Within ML-r2SCAN, Ga and In on each other's sites in InGa3N4 (space group Cm) (charge: 0) is found to have a formation energy of a pair of neighbouring anti-site defects of -0.53 eV.
Within ML-r2SCAN with HSE06 band edges, Ca on Rb's site in Rb2B2P2O9 (space group P-1) (remark: further charges may be stable) is found to have an ε(-1/0) − Ev of 6.75 eV.
Within an ML model of a dielectric-dependent hybrid + spin-orbit coupling, the junction between β-Ga₁.₇₅In₀.₂₅O₃ and β-AlGaO₃ (substrate: β-Al₀.₂₅Ga₁.₇₅O₃(001)) (remark: this method failed a lab check) is found to have a valence-band edge of β-In₀.₂₅Ga₁.₇₅O₃ above that of β-AlGaO₃ of 0.13 eV.
A neutral vacant O site in RbSrVTeO₇ (space group P1̄) (O-rich) was studied in ML-r2SCAN, where its formation energy equals 2.07 eV.
Within ML-r2SCAN, a MgRh contact to c-BN(001) is found to have an interfacial energy of 4.11 J m-2.
O migration by the interstitial mechanism in RbClO4 (space group P-3m1) (charge: 2, path: the easiest) was studied in ML-r2SCAN on a learned potential's paths, where its migration energy barrier equals 0.41 eV.
Within ML-HSE06, BaAg₂SnSeS₃ (space group Cm) is found to have a predicted energy gap of 1.20 eV.
Within ML-r2SCAN, AuPd on amorphous ZrO2 (remark: a learned potential made the glass) is found to have a W_sep (unrelaxed) of 0.85 J m-2.
Within ML-r2SCAN+rVV10, PoH₃F (space group C2/m) is found to have a ΔHf of -0.51 eV atom⁻¹.
Within an ML model of a dielectric-dependent hybrid + spin-orbit coupling, KTaO3/Sr0.5Pb0.5HfO3 on SrHfO3(001) (remark: this method failed a lab check) is found to have a conduction-band edge of Sr₀.₅Pb₀.₅HfO₃ above that of KTaO₃ of 1.42 eV.
SrCeTeO6 (space group P312) was studied in ML-r2SCAN, where its hole eff. mass equals 6.2 m₀.
Zr on In's site in CdIn2GeAs4 (space group I-42m) was studied in ML-DD-RSH-CAM (remark: further charges may be stable), where its ε(0/+1) − Ev equals 0.49 eV.
Within ML-r2SCAN, Ga₂Sn₂O₅ (space group Cmmm) is found to have a ΔHf of -1.63 eV atom⁻¹.
An Al substitutional on Sn in ordered Mg₀.₅Hg₀.₅SnAs₂ (space group I4̄) was studied in ML-r2SCAN+rVV10 with HSE06 band edges (remark: further charges may be stable), where its ε(-1/0) − Ev equals 0.01 eV.
A neutral O vacancy in Ba2CrSbO6 (space group Fm-3m) (O-rich) was studied in ML-r2SCAN, where its formation energy equals 4.24 eV.
amorphous Sn69Te25Se6 was studied in ML-r2SCAN+rVV10 (remark: a learned potential made the glass), where its formation energy per atom (E_form) equals 0.00 eV atom⁻¹.
Within ML-r2SCAN, a neutral vacant Cu site in LiCa₂CuSeS₂ (space group R3m) (Cu-rich) is found to have a formation energy of 0.23 eV.
an AgMg(110)/Sc₂O₃(110) stack was studied in ML-r2SCAN+rVV10 with HSE06 band edges, where its n-SBH equals 1.66 eV.
Within ML-r2SCAN, Ba₃Ce₂Mg₂Zn₃S₁₁ (space group Ima2) (temperature: 300) is found to have a direction-averaged phonon thermal conductivity of the isotopically pure crystal at 300 K from the Boltzmann transport equation with r2SCAN of 1.22 W m⁻¹ K⁻¹.
amorphous Sn86Si14 oxide was studied in ML-r2SCAN with HSE06's shift (remark: a learned potential made the glass; this method failed a lab check), where its predicted E_Tauc equals 2.46 eV.
Within ML-r2SCAN with HSE06 band edges, a Zr₂Cu contact to AlN(0001) (remark: this method failed a lab check) is found to have an n-SBH of 2.87 eV.
Y₆Bi₃Sb₂Te (space group C2/m) was studied in ML-r2SCAN, where its room-temperature resistivity equals 23.3 uOhm cm.
I41/a BaWO4(001) on P63mc ZnO(0001)A was studied in ML-r2SCAN+rVV10 (remark: this method failed a lab check), where its separation work equals 1.43 J m-2.
Within ML-RPBE, the (201̄) V₃MoRu surface (space group C2/m) is found to have a ΔE_H (RPBE) of -0.75 eV.
the (001) Ba₂NpSe₂S₂ surface (space group I4/mmm) was studied in ML-r2SCAN+rVV10, where its ionization potential (IP) equals 4.34 eV.
non-crystalline GaGeTe (atomic ratio Ga:Ge:Te = 2:21:77) was studied in ML-HSE06 (remark: a learned potential made the glass), where its predicted gap without tail states equals 1.24 eV.
non-crystalline Si–Y–Al–O–N (21.5 at.% Si, 8 at.% Y, 6.9 at.% Al, 59.7 at.% O and 3.8 at.% N) was studied in ML-r2SCAN (remark: a learned potential made the glass), where its static k value equals 7.7.
the (100) Zn₃As₄S surface (space group Pna2₁) was studied in ML-r2SCAN, where its ionization potential (IP) equals 5.12 eV.
Within ML-r2SCAN, the (100) surface of MnCo5Hf6 (space group Cmmm) is found to have a vacuum work function of 4.26 eV.
a NbN contact to GaSb(110) was studied in ML-r2SCAN, where its interfacial energy equals 0.67 J m-2.
NiTeSe₂ (space group P2₁) was studied in ML-r2SCAN, where its ε_inf equals 16.9.
Zr₅MoP₆ (space group Pmma) was studied in ML-r2SCAN, where its ħω_p equals 3.28 eV.